# Surrogate-model predictions (not first-principles results)

[ML-r2SCAN] RhSCl (F-43m): elastic shear modulus = 22.5 GPa
[ML-r2SCAN] Pd6NiNb (Fmmm): elastic shear modulus = 74 GPa
[ML-r2SCAN] AlSc4B6 (I4/mmm): elastic shear modulus = 132 GPa
[ML-r2SCAN] Al4CuMn (I422): elastic shear modulus = 64 GPa
[ML-r2SCAN] Cr2NiTe2 (P2_1/m): elastic shear modulus = 24.1 GPa
[ML-r2SCAN+rVV10] Th2S3Se (P2_1/m): elastic shear modulus = 41.0 GPa
[ML-r2SCAN] Be5W2B4 (Fmmm): elastic shear modulus = 135 GPa
[ML-r2SCAN] Ga5Pd3Sr4 (P-6m2): elastic shear modulus = 21.9 GPa